A fitted model's guesses for materials that may not exist (not calculations).

## BiF6Mn (P4_2/m)
ML-DFT-HSE06 results
electronic dielectric constant: 2.78